Surrogate-model predictions

surrogate HSE06 predicts that La occupying one Ga site next to an interstitial Be atom in β-Ga2O3 has a pair binding energy at total charge +2 of 0.13 eV.

estimated HSE06 predicts that calcium replacing a tin atom next to molybdenum replacing a tin atom in rutile SnO2 has a binding energy with the Fermi level at mid-gap of 2.2 eV.

ML-HSE06 gives cadmium on the gallium site next to a N_i interstitial in zinc-blende GaP (F-43m) a Fermi-level-dependent binding energy at mid-gap of 0.11 eV.

ML-predicted HSE06 gives Be on the Zr sublattice paired with a single Hf atom replacing Zr at nearest-neighbour distance in monoclinic ZrO2 a binding energy (positive if they attract) (Be_Zr(+2) + Hf_Zr(0) → Be_Zr–Hf_Zr(+2)) of 0.03 eV.

surrogate HSE06 predicts that the nearest-neighbour pair of the As monovacancy and the W-on-Ga substitution in zinc-blende GaAs has a stabilization energy of the pair in W_Ga(+1) + v_As(0) → W_Ga–v_As(+1) of 1.46 eV.

surrogate HSE06 predicts that scandium replacing a silicon atom beside aluminum at a silicon site in β-Si3N4 has a binding energy of the complex formed via Al_Si(0) + Sc_Si(-1) → Al_Si–Sc_Si(-1) of 0.23 eV.

surrogate HSE06 predicts that the Sc_Al-Zr_Al pair in wurtzite AlN has a binding energy (positive if they attract) (Sc_Al(0) + Zr_Al(0) → Sc_Al–Zr_Al(0)) of 0.35 eV.

surrogate HSE06 predicts that the Ni_i defect adjacent to the I_O substitutional defect in MgO (Fm-3m) has a binding energy of the complex formed via I_O(+1) + Ni_i(+2) → I_O–Ni_i(+3) of -0.51 eV.

estimated HSE06 gives Si substituting for O paired with the Re_Al substitutional defect at nearest-neighbour distance in θ-Al2O3 an energy gain upon Re_Al(+2) + Si_O(+4) → Re_Al–Si_O(+6) of -2.4 eV.

ML-predicted HSE06 predicts that a single Ge atom replacing Al immediately neighbouring P on the As sublattice in zinc-blende AlAs has a neutral complex dissociation energy of 0.05 eV.

ML-predicted hybrid DFT (HSE06) gives a substitutional Ge dopant neighboring a vanadium interstitial defect in diamond cubic Si an E<sub>b</sub> (n-type limit, E<sub>F</sub> = E<sub>c</sub>, energy released on pairing) of 0.03 eV.

surrogate HSE06 predicts that Co on C's site next to F on C's site in 4H-SiC (P63mc) has a binding energy (attraction positive) for Co_C(-1) + F_C(0) → Co_C–F_C(-1) of 1.62 eV.